1. Mg$_3$Rh$_2$In$_7$ [C2/c, monoclinic]: ML-DFT (r2SCAN) E$_f$ -0.28 eV atom⁻¹